1. interface between Pb(111) and ZnTiO₃(0001) (ilmenite structure): ML-r2SCAN+rVV10 (remark: this method failed a lab check) work of separation 0.66 J/m²
2. amorphous Ta0.9La0.1O2.4 on monolayer MoS2: ML-r2SCAN with hybrid band edges (remark: a learned potential made the glass; this method failed a lab check) electron barrier 1.31 eV